Machine-learning estimates, not calculations

Calculations on an interstitial C atom adjacent to Si substituting for Sc in cubic scandium sesquioxide [No. 206] with ML-HSE06 yield a binding energy (positive if they attract) (between neutral defects) of 2.96 eV.